A fitted model's guesses for materials that may not exist (not simulated directly).

crystal & symmetry & system & theory & result \\
\hline
HfMnGe & P-62m & - & ML-r2SCAN & estimated band gap E_g 0.00 eV \\
Zr & P6/mmm & single lanthanum impurity atom & ML-r2SCAN & solution energy relative to the elemental solute 0.67 eV \\